Q: What does ML-r2SCAN on a learned potential's paths give for Co hopping between interstitial positions in BaCo2P2 (space group I4/mmm, tetragonal) (path: the easiest)?
A: The migration energy ΔE_m is 1.01 eV.

Task: estimate the ML-r2SCAN+rVV10 result for amorphous Hf21.4Si9.2La3.4O66.1 (remark: a learned potential made the glass).
Answer: E 112 GPa

Q: What does ML-r2SCAN+rVV10 give for amorphous Al28.5Hf9.2Zr4.2O34.8N23.2 (remark: a learned potential made the glass)?
A: The mass density (ρ) is 5.24 g/cc.

Q: What does ML-DFT (r2SCAN) give for Al3O3P (space group Pnma, orthorhombic) (remark: without LO-TO splitting)?
A: The highest optical phonon frequency at Γ is 850 cm⁻¹.

Q: What does ML-DD-RSH-CAM give for the S(P) defect in SrP8 (space group P-1, triclinic) (remark: further charges may be stable)?
A: The E(0/−1) - E_VBM is 0.92 eV.

Task: estimate the ML-r2SCAN+rVV10 result for the (100) surface of NaSn4S8 (space group F-43m).
Answer: electron work function 5.13 eV

Q: What does ML-DFT (r2SCAN) give for ordered Ge0.5Sn0.5S2 (space group I-4, tetragonal)?
A: The ion-clamped dielectric constant is 5.34.

Q: What does an ML model of a dielectric-dependent hybrid+SOC give for PbHfO3/K0.5Na0.5NbO3 on BaHf0.25Ti0.75O3(001) (remark: this method failed a lab check)?
A: The barrier height for electrons going from PbHfO3 to K0.5Na0.5NbO3 is -0.94 eV.

Task: estimate the ML-DFT (r2SCAN) result for Fe4Co4B3N4(13-1) (space group C2, monoclinic).
Answer: r2SCAN-calculated hydrogen adsorption energy ΔE_H -0.54 eV

Q: What does ML-r2SCAN+rVV10 give for amorphous Ti11.6Ta11.3Lu6Y4.3O66.8 (remark: a learned potential made the glass)?
A: The E is 109 GPa.

Task: estimate the ML-r2SCAN+U result for the (02-27) surface of Ge2MoO6 (space group R32) (from the bulk band edges).
Answer: ionization potential (IP) 6.51 eV

Q: What does ML-DFT (r2SCAN) give for amorphous magnesium-silicon-boron-hydrogen (19 at.% Mg, 12 at.% Si, 47 at.% B and 22 at.% H, ρ = 2.345 g/cm³) (remark: a learned potential made the glass)?
A: The static relative permittivity is 15.1.

Q: What does ML-r2SCAN+U+rVV10 give for Pa7Ti7FeCl48 (space group R3m, rhombohedral) (remark: without LO-TO splitting)?
A: The highest optical phonon frequency at Γ is 381 cm⁻¹.

Q: What does ML-r2SCAN with HSE06's shift give for amorphous Zr32.8Al4.5O43.3N19.4 (remark: a learned potential made the glass; this method failed a lab check)?
A: The estimated E_Tauc is 3.41 eV.

Task: estimate the ML-r2SCAN, quasi-harmonic to first order result for Hf2TaNbV2Ge4Rh2 (space group P-1).
Answer: r2SCAN-calculated average linear thermal expansivity at room temperature 7.9 ×10⁻⁶ K⁻¹

Q: What does ML-DFT (r2SCAN) give for Rb5TlS4 (space group Pmmn, orthorhombic)?
A: The bulk elastic modulus is 16.6 GPa.